# A fitted model's guesses for known or invented materials (not simulated directly)

ML-r²SCAN run on Si(111)–CuAl2 interface, with Ge segregated at the interface finished: γ_int = 0.8 J/m²
ML-r²SCAN run on GaP(110)–RhAs interface finished: γ_int = 0.7 J/m²
ML-r²SCAN run on TiCo2H6(105) slab in Immm, #71 finished: surface formation energy = 0.9 J/m²
ML-r2SCAN+rVV10 with HSE06 band edges run on cubic InP(110) covered by grossite CaAl4O7(110) finished: ΔEv (film relative to the substrate) = -2.6 eV
ML-HSE06 + SOC run on In0.125Ga0.875As0.4375P0.5625/ZnTe heterojunction, pseudomorphic on InP(001) (remark: this method failed a lab check) finished: ΔEc (second layer relative to the first layer) = 1.0 eV
ML-r2SCAN+rVV10 run on amorphous Si0.67B0.33O1.45N0.26 (remark: a learned potential made the glass) finished: mass density = 2.2 g/cm3
ML-r2SCAN with HSE06 band edges run on AlN(0001)–VRh3 interface (remark: this method failed a lab check) finished: Schottky barrier to the conduction band = 3.3 eV
ML-r²SCAN run on SrLaZnSbO6 in P-1, #2 finished: effective mass of electrons = 0.4 m_0
ML-r²SCAN run on Sr6RuZn5(102) slab in P4/mmm, #123 finished: work function = 2.6 eV
ML-r2SCAN with hybrid band edges run on 4H-SiC/a-B0.7Hf0.3O1.41N0.16 interface (remark: a learned potential made the glass; this method failed a lab check) finished: ΔEc (insulator relative to the semiconductor) = 2.0 eV
ML-r²SCAN run on Ta3Pt2N(210) slab in P4132, #213 finished: surface formation energy = 2.7 J/m²
ML-r²SCAN run on Cu3GeO2(PO4)2 in P21/m, #11 finished: mh* = 10 m_0